Machine-learning estimates, not calculations

anatase TiO2 in I41/amd, As on O's site next to interstitial Ni | ML-HSE06 | binding energy (positive if they attract) (As_O(-1) + Ni_i(+1) → As_O–Ni_i(0)) 0.43 eV
InGaZnO4 in P2/m, Al_Zn–Ge_Ga pair, chemically ordered alloy | surrogate HSE06 | binding energy (positive if they attract) (Al_Zn(+1) + Ge_Ga(+1) → Al_Zn–Ge_Ga(+2)) -0.36 eV
zinc-blende ZnSe in F-43m, Be_i migration, +2 charge state | estimated r²SCAN | migration barrier 0.69 eV
monoclinic ZrO2, Sb_Zr–Li_i pair | ML-estimated HSE06 | binding energy (positive if they attract) (Fermi level at mid-gap) -0.02 eV
wurtzite BeO in P63mc, Sr_i migration, +2 charge state | ML-r²SCAN | migration barrier 1.99 eV
w-AlN, Ti_Al–H_i pair | surrogate HSE06 | binding energy (positive if they attract) (Ti_Al(+1) + H_i(+1) → Ti_Al–H_i(+2)) -0.44 eV
m-HfO2, Ba_Hf–C_Hf pair | ML-HSE06 | binding energy (positive if they attract) (Ba_Hf(-2) + C_Hf(-2) → Ba_Hf–C_Hf(-4)) 0.5 eV
Si in Fd-3m, Br migration by the interstitial mechanism, diamond-cubic, charge -1 | surrogate r²SCAN | migration barrier 1.17 eV
Al2O3 in R-3c, Ru migration by the interstitial mechanism, corundum, charge +4 | ML-predicted r²SCAN | migration barrier 4.78 eV
ordered Hf0.5Zr0.5O2 in Pc, Cu_Hf–V_Hf pair, chemically ordered alloy | surrogate HSE06 (remark: shallow levels aren't counted) | transition level above valence band (-4/-5) 2.3 eV
α-quartz SiO2, Lu_Si–S_O pair | estimated HSE06 | binding energy (positive if they attract) (Lu_Si(+1) + S_O(+2) → Lu_Si–S_O(+3)) 4.42 eV
hexagonal La2O3 in P-3m1, As_La–N_i pair | ML-HSE06 | binding energy (positive if they attract) (As_La(+2) + N_i(-1) → As_La–N_i(+1)) 1.42 eV
cuprite Cu2O, Al_Cu–Mo_Cu pair | surrogate HSE06 | binding energy (positive if they attract) (between neutral defects) 0.12 eV
cassiterite (SnO2), B_Sn–Ta_Sn pair | surrogate HSE06 | binding energy (positive if they attract) (B_Sn(-1) + Ta_Sn(+1) → B_Sn–Ta_Sn(0)) 0.7 eV
bixbyite In2O3 in Ia-3, I_O–C_i pair | ML-predicted HSE06 (remark: shallow levels aren't counted) | transition level above valence band (+5/+3) 1.39 eV
wurtzite ZnO in P63mc, Mg on Zn's site next to Zr on Zn's site | estimated HSE06 | binding energy (positive if they attract) (Mg_Zn(0) + Zr_Zn(+2) → Mg_Zn–Zr_Zn(+2)) 0.02 eV
zinc-blende AlAs in F-43m, Mo on Al's site next to Nb on Al's site | surrogate HSE06 | binding energy (positive if they attract) (Mo_Al(+1) + Nb_Al(+2) → Mo_Al–Nb_Al(+3)) -0.49 eV
tetragonal SnO, C_Sn–Y_Sn pair | estimated HSE06 | binding energy (positive if they attract) (Fermi level at mid-gap) 0.55 eV
β-Si3N4 in P63/m, Bi_i migration, +2 charge state | ML-HSE06 | migration barrier 0.37 eV
zinc-blende GaAs in F-43m, Na_i–Ni_i pair | ML-HSE06 | binding energy (positive if they attract) (Fermi level at mid-gap) 0.12 eV
2H-MoS2, Ge_Mo–I_S pair | ML-predicted HSE06 (remark: shallow levels aren't counted) | transition level above valence band (0/-1) 0.31 eV
cubic Y2O3 in Ia-3, Zn on Y's site next to interstitial Li | surrogate HSE06 | binding energy (positive if they attract) (Fermi level at the conduction band's bottom) 1.24 eV
zinc-blende CdTe in F-43m, migration of the Zr_Cd–V_Cd pair, neutral | ML-estimated r²SCAN | migration barrier 1.26 eV
β-Ga2O3 in C2/m, Cl on O's site next to P on O's site | ML-estimated HSE06 | binding energy (positive if they attract) (Fermi level at mid-gap) -0.13 eV